Q: What does ML-r2SCAN+rVV10 give for N2O7Ti in I-4, no. 82?
A: The mean electron mass is 4 electron masses.

Task: estimate the ML-r2SCAN meta-GGA result for the (100) surface plane of α-C3Mg2.
Answer: ionization potential 3.7 eV